## Pd₂Au₂In (space group C2/m)
ML-r2SCAN meta-GGA results
hydrostatic bulk modulus: 152 GPa